Machine-learning estimates, not calculations

TbHg(100) [Pm-3m] on scandium monogermanide (111) [Cmcm] was studied in ML-predicted r²SCAN+rVV10, where its interfacial work of separation equals 2.2 J m-2.